These calculated values have been blurred a little, so none is exact

silicon-I, Zn–Ga complex (Zn_Si–Ga_Si) by approximate DFT-HSE06 => binding energy (positive means attraction) for (Ga_Si–Zn_Si)^- formed from Ga_Si^- + Zn_Si^0 0.7 eV